| Crystal | Space group | Method | Energy of formation [eV per atom] |
|---|---|---|---|
| AcMoO$_{4}$F | P2$_{1}$/c | ML-r2SCAN meta-GGA | -3.1 |